compound	space group	system	method	remark	result
orthorhombic NiMnCrO4	Imma	-	ML-r²SCAN+U	-	predicted E_g 0.90 eV
Y5Pd2IF	I4/mcm	-	ML-r²SCAN	-	predicted E_g 0.00 eV
melt-quenched amorphous hafnium germanium oxide (Ge/(Hf+Ge) = 0.27)	-	-	ML-r²SCAN+rVV10	a learned potential made the glass	energy of formation -3.18 eV atom⁻¹
cubic Al8SbP7	F-43m	substitutional beryllium on the aluminum site (Be_{Al})	ML-r²SCAN with HSE06 band edges	further charges may be stable	(0/-1) acceptor level above the valence band 0.26 eV
Pm-3m Ti3InN(110) on I4/mmm Bi2O2Se(103)	-	-	ML-r²SCAN+rVV10 with HSE06 band edges	this method failed a lab check	Schottky barrier to the conduction band -0.49 eV
La0.5Bi0.5Al0.75Sc0.25O3/CaSnO3 on SrTiO3(001)	-	-	an ML model of a dielectric-dependent hybrid + SOC	this method failed a lab check	hole barrier from La0.5Bi0.5Al0.75Sc0.25O3 into CaSnO3 1.12 eV
cubic PtRh2Ga	Fm-3m	(1 1 0) face	ML-r²SCAN	-	specific surface energy 1.80 J/m^2
melt-quenched amorphous hafnium aluminum zirconium oxide (Al/(Hf+Al+Zr) = 0.08, Zr/(Hf+Al+Zr) = 0.07)	-	-	ML-r²SCAN+rVV10	a learned potential made the glass	mass density 8.87 g/cm3
hexagonal MnPd3Sn2	P-62m	(20-21) face	ML-r²SCAN	-	specific surface energy 1.11 J/m^2
monoclinic Li16HfZnO17	P2_1	(0 1 1) face, from the bulk band edges	ML-HSE06	-	IP 5.28 eV
monoclinic Zr2VO5	Cc	(1 3 -3) face	ML-RPBE	-	RPBE adsorption energy of H -0.18 eV
PdH–SiGe (110) interface	-	-	ML-r²SCAN with HSE06 band edges	this method failed a lab check	Schottky barrier to the conduction band 0.76 eV
CuAu(101) on AlF3(10−10) (rhombohedral trifluoride structure)	-	-	ML-r²SCAN+rVV10 with HSE06 band edges	-	Schottky barrier to the conduction band 2.76 eV
WMoS4	P-6m2	P on S's site	ML-r²SCAN+rVV10 with HSE06 band edges	further charges may be stable	(0/-1) acceptor level above the valence band 0.08 eV
Pm-3m MgAg(100) on I41/a AgTcO4(001)	-	-	ML-r²SCAN+rVV10 with HSE06 band edges	this method failed a lab check	Schottky barrier to the conduction band 0.14 eV
tetragonal ScMnAu2	P4/mmm	(1 1 5) face	an ML model of the study of adsorption in HSE06 (starting from r²SCAN's structures)	-	ΔE_ads(CH3) at the HSE06 level 0.45 eV